Every entry in this file is a machine-learned estimate of what the listed functional would return, not a calculated or measured result. Some random noise has been added.

For Ir(111) deposited over Cl at 1.9 atoms per nm² on B-ended aluminium diboride-type VB2(0001) (remark: not checked against measurements), we find the estimated r2SCAN interfacial work of separation to be about 1.24 J/m2.
Checked the estimated r2SCAN+rVV10 impurity-modified work of separation for the interface between Cr(110) and anti-CdI2-type Ta2C(01-12) containing F impurities at 1.3e15 cm⁻² (remark: this method has passed no lab check, and failed one on pairs that react) and got 0.95 J/m².
For the Bi(0001)/Ta-ended 211 MAX-type Ta2AlC(0001) stack with 9.0 atoms/nm² of N between the layers (remark: this method has passed no lab check, and failed one on pairs that react), the work of separation at the estimated r2SCAN+rVV10 level of theory is 0.6 J/m².
Estimated r2SCAN+rVV10 relaxed separation work (lower of the values for leaving the impurity on the film or on the substrate) for the Pt(001)/berlinite-type GaPO4(01-12) interface after the addition of S at an areal density of 5.2 nm^-2 (remark: this method failed a lab check: a work of adhesion's change between two substrates): 0.3 J/m².
The value we adopt for the estimated r2SCAN+rVV10 work of separation of Ir(111) on Pd2Si(0001) (Fe2P structure) with 6.5 atoms/nm² of C where the two meet (remark: this method has passed no lab check, and failed one on pairs that react) is about 2.6 J/m².
The estimated r2SCAN+rVV10 work of separation (relaxed separated slabs minus the joined interface, per unit area, with the impurity on its preferred side) for Li(110)/TaN-ended ε-Fe2N-type Ta2N(-12-11) with 3.9e14 F atoms per square centimetre between film and substrate (remark: this method has passed no lab check, and failed one on pairs that react) is 1.95 J/m².
[estimated r2SCAN+rVV10] The relaxed film-substrate work of separation for aluminium diboride-type ScB2(10-11) covered first with 9.6 atoms/nm² of O and then with Ca(111) (remark: this method has passed no lab check, and failed one on pairs that react) is 1.5 J/m².
Estimated r2SCAN+rVV10 puts the relaxed work of adhesion for the Pd(111)/Si3N4(10-10) (β-silicon nitride structure) interface with 7.9 C atoms per square nanometre (remark: this method failed its lab check) at 2.2 J/m².
For Ta(110) on bixbyite-type In2O3(110) with F at a coverage of 1/4 ML trapped beneath the film (remark: this method failed a lab check: a work of adhesion's change between two substrates), the work of separation (relaxed, with the impurity staying on whichever surface gives the lower energy) at the estimated r2SCAN+rVV10 level of theory is 2.9 J/m2.
The estimated r2SCAN prediction for the work of adhesion (energy per area to part the interface into relaxed surfaces, leaving the impurity where the energy is lower) of the interface between TiN(001) and fluorite-type CaF2(110) containing Cl at an areal density of 13.3 nm^-2 (remark: not checked against measurements) is about 0.0 J/m².
Question: For Mo(110)/rock salt-type ZrN(110) with an amount of Cl equivalent to 0.58 ML between film and substrate (remark: this method has passed no lab check, and failed one on pairs that react), what is the impurity-modified work of separation in estimated r2SCAN+rVV10? Answer: 1.05 J/m².
The estimated r2SCAN+rVV10 data give the work of adhesion (energy per area to part the interface into relaxed surfaces, leaving the impurity where the energy is lower) for α-silicon nitride-type Si3N4(0001) coated with Ni(111), with N at 1/3 monolayer coverage at the boundary (remark: this method failed its lab check) as 1.7 J/m2.
The predicted work of adhesion (energy per area to part the interface into relaxed surfaces, leaving the impurity where the energy is lower) for Au(111) bonded to RuO2(101) (rutile structure) with 6.2 atoms/nm² of C in between (remark: not checked against measurements), using estimated r2SCAN, is 0.09 J/m2.
For reference, the estimated r2SCAN film-substrate work of separation (including relaxation, with the impurity remaining on the surface where it is more stable) for Ag(111) on La2SiO5(-101) (X1 oxyorthosilicate structure) with 0.65 ML of Ti where the two meet (remark: not checked against measurements) is 1.4 J/m2.
